Estimates for ideal, clean interfaces

Task: estimate the estimated r2SCAN+rVV10 result for TiAl(101) deposited on MoO2(010) (remark: this method has passed no lab check, and failed one on pairs that react).
Answer: work of separation 3.61 J/m²

Task: estimate the estimated r2SCAN+rVV10 result for chalcopyrite ZnSnSb2(101) covered by orthorhombic CsS(011).
Answer: work of separation 0.41 J/m²

Q: What does estimated r2SCAN+rVV10 give for orthorhombic BaI2(001) covered by δ-Ni2Si(101) (remark: this method failed a lab check: work of separation)?
A: The work of separation is 0.78 J/m².

Q: What does estimated r2SCAN+rVV10 give for Cu3Au(111) deposited on MgSiN2(100) (remark: this method failed its lab check)?
A: The work of separation is 1.72 J/m².

Task: estimate the estimated r2SCAN+rVV10 result for bcc Na(100) covered by hexagonal Zr5Al3C(10-10).
Answer: work of separation 1.18 J/m²

Q: What does estimated r2SCAN+rVV10 give for tetragonal Na2HgO2(001) covered by tetragonal Ir3Si(001) (remark: this method failed a lab check: work of separation)?
A: The work of separation is 0.69 J/m².

Q: What does estimated r2SCAN+rVV10 give for Fd-3m LaMg2(100) on I4/mcm CuAl2(211)?
A: The work of separation is 2.23 J/m².

Q: What does estimated r2SCAN+rVV10 give for hexagonal InGaO3(10-12) covered by cubic BP(110)?
A: The work of separation is 2.54 J/m².

Q: What does estimated r2SCAN+rVV10 give for Cmmm Nb5B6(010) on I4/mcm V5Si3(110)?
A: The work of separation is 5.43 J/m².

Task: estimate the estimated r2SCAN+rVV10 result for foordite SnNb2O6(100) covered by tetragonal Nb5Te4(110) (remark: this method failed a lab check: work of separation).
Answer: work of separation 0.46 J/m²

Q: What does estimated r2SCAN+rVV10 give for Im-3m V(111) on P63/mcm Zr5Al3C(0001)?
A: The work of separation is 4.4 J/m².

Q: What does estimated r2SCAN+rVV10 give for bcc W(110) covered by hexagonal Ti2GaC(10-10)?
A: The work of separation is 3.34 J/m².